{"compound": "CdBe4Te5", "space_group": "No. 119", "system": "temperature: 300", "method": "ML-r²SCAN+rVV10", "mean lattice thermal conductivity with one isotope of each element at 300 K by the Boltzmann equation in r2SCAN [W/(m K)]": 12.3}